Formula, Symmetry, System, Theory, Remark, Result
Sr2LaNi4Ta2, C2/m, -, ML-r²SCAN, -, ΔHf -0.09 eV per atom
Sc3MnRu4, P4/mmm, -, ML-r²SCAN, -, predicted Eg 0.00 eV
CsTl(SeH)2, I4/m, Cs vacancy, ML-DD-RSH-CAM, further charges may be stable, E(−/0) - E_VBM 0.46 eV
monolayer h-BN/HfN(100), -, -, ML-r2SCAN+rVV10 with HSE06 band edges, this method failed a lab check, Schottky barrier to the conduction band 0.75 eV
La4Ge3Ga, Amm2, "neutral lanthanum vacancy defect (VLa), La-rich", ML-r²SCAN, -, defect formation energy 2.75 eV
CaZrO3(001) [Pnma] on La2Hf2O7(110) [Fd-3m], -, -, ML-r2SCAN+rVV10 with HSE06 band edges, -, hole barrier from CaZrO3 into La2Hf2O7 -0.32 eV
BaNb2O6 (barium metaniobate), Cccm, -, ML-r²SCAN, -, predicted Eg 2.71 eV
TaNi2(110) [I4/mmm] deposited on CaNb2O4(011) [Pbcm], -, -, ML-r2SCAN+rVV10, this method failed a lab check, separation work 2.29 J/m^2
Mg(0001) [P63/mmc] deposited on Co(10-10) [P63/mmc], -, -, ML-r2SCAN+rVV10, this method failed a lab check, separation work 2.66 J/m^2
Re(0001) coating on CaTiO3(001), -, -, ML-r2SCAN+rVV10, this method failed a lab check, ideal work of separation (W_sep) 1.49 J/m^2
Mg2Ga5Al, Pbam, -, ML-r2SCAN+rVV10, -, predicted Eg 0.00 eV
Ca4Zr6Al6Fe3Pd3, C2/m, -, ML-r²SCAN, -, bulk modulus B0 80 GPa
Sr3GaAs3, Cmce, -, ML-r²SCAN, -, bulk modulus B0 45.1 GPa
La2O3(0001) [P-3m1] on LuNbO4(010) [C2/c], -, -, ML-r2SCAN+rVV10 with HSE06 band edges, -, hole barrier from La2O3 into LuNbO4 1.15 eV
SrAl2SiO3N2, P212121, -, ML-r²SCAN, -, bulk modulus B0 123 GPa
amorphous Ge44Sb25S31, -, -, ML-r2SCAN+rVV10, a learned potential made the glass, Young modulus 41.2 GPa
Fe2Tc3As12P6, Cc, -, ML-r²SCAN, without LO-TO splitting, maximum zone-center phonon frequency (no LO-TO splitting) 429 cm⁻¹
LiMgTaO4, Pnma, "(101) surface, from the bulk band edges", ML-HSE06, -, IP 7.08 eV
Ti(Mn) alloy at 750 K, -, -, ML-r²SCAN, -, free energy change per solute atom on segregation from the bulk to grain boundaries -0.17 eV
Tb3AlBr3, Pm-3n, -, ML-r2SCAN+rVV10, 4f levels left out, predicted Eg 0.00 eV
Li/ZnO(0001), -, -, ML-r2SCAN with HSE06 band edges, this method failed a lab check, Schottky barrier to the conduction band -0.42 eV
bilayer NbMoS4, -, -, ML-r2SCAN+rVV10, this method failed a lab check, interfacial work of separation 0.379 J/m^2
UCuAs2, P4/nmm, (102) slab, ML-r²SCAN, -, electron work function 3.94 eV
amorphous Y63Zr37 oxide, -, -, ML-r2SCAN+rVV10, a learned potential made the glass, mass density ρm 5.27 g cm⁻³
Mg2NiSeS2O12, P21/m, -, ML-r²SCAN, -, effective mass of a hole (m*h) 7.3 m_e
AsBi7, Pm, -, ML-HSE06, -, predicted Eg 0.00 eV
LiPaPN, P4/nmm, N vacancy, ML-HSE06, further charges may be stable, E(−/0) - E_VBM 1.04 eV
bcc platinum, -, dilute-limit Ga incorporation, ML-r²SCAN, -, heat of solution with respect to the pure elemental solute -1.88 eV
W3MoTe6Se2, P-6m2, -, ML-r2SCAN+rVV10, -, predicted Eg 0.35 eV
TlBiSbTe3Se, P21/c, -, ML-HSE06+D3, -, predicted Eg 0.51 eV
Cs3MgHV2O8, P-1, "(001) slab, from the bulk band edges", ML-HSE06, -, IP 6.20 eV
Pb3Se4, P2, "lanthanum on the lead site (LaPb), in the growth that favours it most", ML-r2SCAN+rVV10 with HSE06 band edges, further charges may be stable, formation energy for EF in the middle of the band gap 0.19 eV